# Learned estimates of DFT results for possibly hypothetical materials (not first-principles results)

Calculations on Fe on Zn's site in ZnBe3Se4 (P-43m) with ML-HSE (remark: further charges may be stable) yield a transition level above valence band (+1/0) of 0.47 eV.

Calculations on a Ge vacancy in As₂GeSr (I-42d) with ML-r2SCAN with HSE06 band edges (remark: further charges may be stable) yield a transition level above valence band (+1/0) of 0.08 eV.

With ML-r2SCAN with HSE06 band edges, we obtain for an As vacancy in As₅Cd₂SbTe₃ (Pc) (remark: further charges may be stable) a transition level above valence band (+1/0) of 0.44 eV.

With ML-DD-RSH-CAM, we obtain for interstitial S in CaS (Fm-3m) (remark: further charges may be stable) a transition level above valence band (+1/0) of 0.66 eV.

Calculations on a F-for-Se substitution in CsCuSe₂ (P2₁/c) with ML-DD-RSH-CAM (remark: further charges may be stable) yield a transition level above valence band (+1/0) of 0.64 eV.

With ML-r2SCAN with HSE06 band edges, we obtain for a Si-for-B substitution in As₃B₄P (C222₁) (remark: further charges may be stable) a transition level above valence band (+1/0) of 1.65 eV.

With ML-DD-RSH-CAM, we obtain for As vacancy in Ca2HgAs2 (Cmc21) (remark: further charges may be stable) a transition level above valence band (+1/0) of 0.90 eV.

Calculations on a S-on-C antisite in C₁₂H₁₄O₄S (P2₁) with ML-r2SCAN with HSE06 band edges (remark: further charges may be stable) yield a transition level above valence band (+1/0) of 0.58 eV.

Calculations on Tl on S's site in Tl2GeS3 (P-1) with ML-r2SCAN+rVV10 with HSE06 band edges (remark: further charges may be stable) yield a transition level above valence band (+1/0) of 1.69 eV.

Calculations on an O-for-N substitution in GeN₄SiSr₂ (P-31c) with ML-r2SCAN with HSE06 band edges (remark: further charges may be stable) yield a transition level above valence band (+1/0) of 3.07 eV.

With ML-HSE, we obtain for La on Ag's site in ZnCdSi2Ag4Te8 (I-42m) (remark: further charges may be stable) a transition level above valence band (+1/0) of 0.88 eV.

Calculations on a Ti-for-Ta substitution in GaO₆Sr₂Ta (I4/m) with ML-HSE (remark: further charges may be stable) yield a transition level above valence band (+1/0) of 0.70 eV.

With ML-HSE, we obtain for interstitial Li in KU2P3O14 (Pbcn) (remark: further charges may be stable) a transition level above valence band (+1/0) of 3.16 eV.

With ML-DD-RSH-CAM, we obtain for a Br-for-S substitution in Li₃S₆UV₂ (C2/m) (remark: further charges may be stable) a transition level above valence band (+1/0) of 1.03 eV.

Calculations on a Mg self-interstitial in CMgNRe (P6₃mc) with ML-r2SCAN with HSE06 band edges (remark: further charges may be stable) yield a transition level above valence band (+1/0) of 1.15 eV.

With ML-r2SCAN with HSE06 band edges, we obtain for a H interstitial in CdCu₂S₂Se₂Sn (C2) (remark: further charges may be stable) a transition level above valence band (+1/0) of 0.83 eV.

With ML-r2SCAN+rVV10 with HSE06 band edges, we obtain for a S-on-Hg antisite in CdHg₃S₄ (P-43m) (remark: further charges may be stable) a transition level above valence band (+1/0) of 0.56 eV.

Calculations on Mn on Be's site in BeGeAs2 (P41212) with ML-r2SCAN with HSE06 band edges (remark: further charges may be stable) yield a transition level above valence band (+1/0) of 0.11 eV.

Calculations on an Ag-on-Pb antisite in AgPb₄Rb₃ (Pmmn) with ML-HSE (remark: further charges may be stable) yield a transition level above valence band (+1/0) of 0.13 eV.

With ML-HSE, we obtain for a Zn-for-Sr substitution in BeLa₃O₁₀RuSr₂ (P2₁/c) (remark: further charges may be stable) a transition level above valence band (+1/0) of 0.62 eV.

With ML-DD-RSH-CAM, we obtain for a N-on-Si antisite in CaN₁₀Si₇ (Pc) (remark: further charges may be stable) a transition level above valence band (+1/0) of 1.96 eV.

With ML-r2SCAN with HSE06 band edges, we obtain for a N vacancy in BiN₄Sc₃ (P-43m) (remark: further charges may be stable) a transition level above valence band (+1/0) of 1.69 eV.

Calculations on a Mg-for-Y substitution in Al₅O₁₂Y₃ (Ia-3d) with ML-HSE (remark: further charges may be stable) yield a transition level above valence band (+1/0) of 0.50 eV.

Calculations on a Sc-for-La substitution in La₂O₃ (Ia-3) with ML-r2SCAN with HSE06 band edges (remark: further charges may be stable) yield a transition level above valence band (+1/0) of 0.76 eV.

Calculations on a F-for-O substitution in O₄ThZr (P-1) with ML-r2SCAN with HSE06 band edges (remark: further charges may be stable) yield a transition level above valence band (+1/0) of 5.04 eV.

With ML-HSE, we obtain for In on Cd's site in Cd4TeSe3 (P-43m) (remark: further charges may be stable) a transition level above valence band (+1/0) of 1.40 eV.

With ML-r2SCAN with HSE06 band edges, we obtain for a Mg-on-O antisite in ringwoodite (Mg₂O₄Si) (remark: further charges may be stable) a transition level above valence band (+1/0) of 4.93 eV.

Calculations on H vacancy in MgB12H12 (R-3) with ML-DD-RSH-CAM (remark: further charges may be stable) yield a transition level above valence band (+1/0) of 3.72 eV.

Calculations on As on Ge's site in ZnGeAs2 (I-42d) with ML-r2SCAN with HSE06 band edges (remark: further charges may be stable) yield a transition level above valence band (+1/0) of 0.85 eV.

Calculations on a Mg self-interstitial in B₂C₂Mg (I4/mcm) with ML-r2SCAN with HSE06 band edges (remark: further charges may be stable) yield a transition level above valence band (+1/0) of 1.50 eV.

With ML-HSE, we obtain for Sr on Zn's site in MgHgZn2Se4 (I-42m) (remark: further charges may be stable) a transition level above valence band (+1/0) of 0.06 eV.

With ML-HSE, we obtain for a Se-for-As substitution in As₅Co₅Ta₄ (I-4) (remark: further charges may be stable) a transition level above valence band (+1/0) of 1.84 eV.